Calculated results with some random noise added

approximate HSE06 gives a vacant B site as a nearest neighbour of a single As vacancy in zinc-blende BAs (remark: v_As–v_B(-2) can rearrange into a lower defect; v_As–v_B can rearrange into a lower defect) a -2/-3 charge-state transition energy above the VBM of 1.46 eV.
approximate HSE06 predicts that nitrogen replacing an oxygen atom next to substitutional sodium on the copper sublattice in Cu2O (Pn-3m) has a binding energy (positive if they attract) (N_O(0) + Na_Cu(0) → N_O–Na_Cu(0)) of -0.25 eV.